A fitted model's guesses for real and hypothetical materials.

YBiTe3 [R3m], neutral Te vacancy, Te-rich by ML-r²SCAN+rVV10 -> formation energy 2.2 eV
junction between KNbO3 and BaGe0.75Ti0.25O3 grown on SrHfO3(001) by an ML model of a dielectric-dependent hybrid + spin-orbit coupling (remark: this method failed a lab check) -> hole barrier from the first layer into the second 0.0 eV
K2Zn3P4O12 [C2/m] by ML-r2SCAN -> shear modulus 21 GPa
ZrTi3Sb4 [R3] by ML-r2SCAN -> bulk modulus 102 GPa
amorphous ZnON (55.6 at.% Zn, 22.2 at.% O and 22.2 at.% N) by ML-r²SCAN+rVV10 (remark: a learned potential made the glass) -> formation energy -0.8 eV/atom
trigonal SrMg2Sb2(0001)/trigonal SrZn2P2(0001) interface, fit 2 by ML-r²SCAN+rVV10 with HSE06 band edges -> valence offset (film less substrate) 0.1 eV
(0 0 1) Nb7Co6Rh2Au4Hg2Sn7 surface [Amm2] by ML-r2SCAN -> adsorption energy of HCOO by r2SCAN -0.7 eV
(1 0 0) BaPdThTe3 surface [Cmcm] by ML-r²SCAN+rVV10 -> surface energy 0.7 J/m2